Machine-learning estimates, not calculations

{"compound": "Pt2B (0001)/Ni3Si (100)", "method": "ML-r2SCAN+rVV10", "W_sep [J m-2]": 4.48}